None of the values below was calculated or measured; each is a machine-learned estimate of what the named method would yield. Some random noise has been added.

Applied to orthorhombic perovskite-structured LaScO3(100) covered first with 5.8e14 atoms/cm² of F and then with Sr(001) (remark: this method failed a lab check: a work of adhesion's change between two substrates), ML-r2SCAN+rVV10 gives the work of separation after relaxation as 1.3 J m⁻².
What does ML-r2SCAN meta-GGA give for the relaxed separation work (lower of the values for leaving the impurity on the film or on the substrate) of a layer of Ta(110) on a substrate of Sr-terminated orthorhombic perovskite-structured SrHfO3(101) with N at 3/4 monolayer coverage sandwiched between them (remark: not checked against measurements)? 1.2 J m⁻².
ML-r2SCAN meta-GGA relaxed work of separation (cost per unit area of detaching the film, with the impurity on the more favourable face) for the Ru(0001)/CuAl2-structured Ni2B(101) boundary decorated with 1/2 ML of S (remark: not checked against measurements): 1.1 J m⁻².
Applied to Ni(111) bonded to Ta-terminated TaN(0001) (ε-TaN type) with F at an areal density of 7.1 nm^-2 in between (remark: this method has passed no lab check, and failed one on pairs that react), ML-r2SCAN+rVV10 gives the interfacial work of separation (both surfaces relaxed, impurity retained by the one that binds it more strongly) as 1.7 J m⁻².
If ML-r2SCAN meta-GGA is used for a film of TiN(001) on rhombohedral perovskite-structured LaAlO3(11-20) with 4.9 atoms of F per square nanometre at the interface (remark: not checked against measurements), the resulting relaxed work of adhesion is 1.5 J m⁻².
The ML-r2SCAN+rVV10 prediction for the separation energy per unit area (after relaxation, impurity kept on the side that minimizes the energy) of Ta(110) deposited over 0.89 ML of Si on δ-MoN-structured MoN(10-10) (remark: this method has passed no lab check, and failed one on pairs that react) is 2.23 J m⁻².
With exchange and correlation described by ML-r2SCAN+rVV10, the relaxed film-substrate work of separation for Pt(001) on paratellurite-structured TeO2(101) with F at an areal density of 4.6 nm^-2 trapped beneath the film (remark: this method failed a lab check: a work of adhesion's change between two substrates) is 0.8 J m⁻².
The ML-r2SCAN meta-GGA functional places the film-substrate work of separation (including relaxation, with the impurity remaining on the surface where it is more stable) for the Cu3Au(111)/rutile-structured IrO2(110) interface after the addition of F at a coverage of 1/2 ML (remark: not checked against measurements) at about 1.08 J m⁻².
